ML-r2SCAN+rVV10 predicts that a-Hf0.5Ge0.26Si0.2In0.04O1.98 (remark: a learned potential made the glass) has an energy of formation ΔE_f of -2.9 eV/atom.
ML-r2SCAN+rVV10 gives amorphous Ge45In27Se28 (remark: a learned potential made the glass) an energy of formation ΔE_f of -0.2 eV/atom.